Machine-learning estimates, not calculations

According to ML-predicted HSE, the tellurium-magnesium pair (Te_O–Mg_Hf) in m-HfO₂ (remark: shallow levels aren't counted) has a (4+/2+) charge transition level above the VBM of 1.39 eV.